All results below come from a machine-learned surrogate that estimates what the named method would give; none is a calculation or measurement. Some random noise has been added.

Within the surrogate HSE06 hybrid DFT approximation, the pairing energy (> 0 is attractive) for neutral pair from neutral constituents for As on Si's site next to As on Si's site in zinc-blende SiGe (F-43m, an ordered alloy) takes the value 0.4 eV.
Turning to a substitutional arsenic atom at the TaAl₃/Si(001) interface (remark: an idealized interface), the surrogate r2SCAN meta-GGA best-site segregation energy amounts to -0.6 eV.
Turning to a single titanium atom replacing W in the first coordination shell of one hafnium atom in place of a host W atom in ML WSe₂, the surrogate HSE06 hybrid DFT pair binding strength (energy by which the neutral pair lies below its separate neutral constituents) amounts to about 0.6 eV.
In the case of Zr_i-Cl_i in zinc-blende ZnTe, the binding energy E_b (neutral pair from neutral constituents, energy released on pairing) from surrogate HSE06 hybrid DFT is 1.9 eV.
The pairing energy for neutral pair from neutral constituents (> 0 is attractive) for a vacancy of O next to interstitial Pd in MgO (Fm-3m), according to surrogate HSE06 hybrid DFT, is 6.20 eV.
Surrogate r2SCAN meta-GGA predicts the work of separation after relaxation for TiN(001) in contact with α-MoB-type MoB(112) across an interface containing 7.8e14 nitrogen atoms per square centimetre (remark: not checked against measurements) to be 1.6 J/m^2.
For a system consisting of Zr substituting for Ge next to Se substituting for Ge in zinc-blende SiGe (an ordered alloy), the surrogate HSE06 hybrid DFT pair binding energy (neutral pair from neutral constituents, positive = bound) is about 1.0 eV.
Going by surrogate r2SCAN meta-GGA, the interface segregation energy (referenced to the dopant inside the semiconductor, negative if the best interface site attracts it) for a single hafnium interstitial at the buried interface of a-ScTaO₄-covered Si(001) (remark: an idealized interface; a learned potential made the glass) should be -3.1 eV.
The surrogate r2SCAN meta-GGA functional places the relaxed separation energy per unit area for Pd(001) in contact with rutile-type IrO₂(110) across an interface containing 8.0 magnesium atoms per square nanometre (remark: not checked against measurements) at 2.4 J/m^2.
The interfacial work of separation (both surfaces relaxed, impurity retained by the one that binds it more strongly) obtained with surrogate r2SCAN meta-GGA for a layer of Cr(110) on a substrate of X2 oxyorthosilicate-type Y₂SiO₅(001) with chromium impurities at 4.8e14 cm⁻² sandwiched between them (remark: not checked against measurements) is about 1.5 J/m^2.
For reference, the surrogate r2SCAN meta-GGA best-site segregation energy for a substitutional magnesium atom where ZrGe₂ (C49) meets Si(001) (remark: an idealized interface) is about -2.3 eV.
Entry for an interface holding 3.6 atoms of nitrogen per square nanometre between Rh(111) and lithium niobate-type LiTaO₃(10-10) (remark: not checked against measurements): surrogate r2SCAN meta-GGA relaxed work of separation = 0.50 J/m^2.
The binding energy (> 0 is attractive) for neutral pair from neutral constituents obtained with surrogate HSE06 hybrid DFT for the F-F pair (FS–FS) in tungstenite (WS₂) (P6₃/mmc, no. 194) is 0.8 eV.
The value we adopt for the surrogate HSE06 hybrid DFT binding energy (> 0 is attractive) for neutral pair from neutral constituents of La on Ge's site next to Li on Ge's site in diamond-cubic Ge (Fd-3m) is about 2.87 eV.
